Estimates, from a fitted model

compound | ML-estimated linear thermal expansion coefficient [10⁻⁶/K]
Ba$_{0.7}$Ca$_{0.3}$ZrO$_3$ | 8
Gd$_{4.32}$CoMg$_{0.68}$ | 14
Sc$_2$Se$_3$ | 12
Li$_4$SnHgSe$_5$ | 16
Cu$_6$SiH$_{11}$Br | 23
SrSi$_6$H$_{19}$ClO$_4$ | 26
Zn$_2$FeH$_6$ | 22
Ba$_3$In$_2$SiGe$_3$O$_{14}$ | 9